These calculated values have been blurred a little, so none is exact

approximate HSE06 hybrid DFT run on zincblende aluminum arsenide, vacancy-assisted diffusion of substitutional S on As sites, -2 charge state finished: migration barrier (in all three dimensions) = 2.92 eV